Predictions of a model fitted to DFT for known or invented materials (not simulated directly).

BaFe2PO10 [P-1] by ML-r²SCAN => electron effective mass 17.0 m0
Ga2GeTe [P-4m2] by ML-r²SCAN => electron effective mass 0.068 m0